CdRb$_2$SnTe$_4$ (space group I4cm, tetragonal) was studied in ML-r2SCAN+rVV10, where its average volume per atom equals 37.1 Å^3/atom.